Crystal	Symmetry	System	Method	Remark	Result
Sn/SiGe (Ge content 28.125%) heterojunction, strained to Si₀.₇₅Ge₀.₂₅ (001)	-	-	ML-HSE06+SOC	this method failed a lab check	valence-band edge of the first layer above that of the second layer 0.85 eV
Ca₂N/SiGe(110)	-	-	ML-DFT (r2SCAN)	-	interfacial energy σ 0.02 J m-2
ErBiCl6	C2	(100) surface	ML-DFT (r2SCAN)	4f levels left out	ionization potential (IP) 8.08 eV
MgTe4Pb3Se12	R-3m	-	ML-r2SCAN+rVV10 and PBEsol+U	-	static εr 85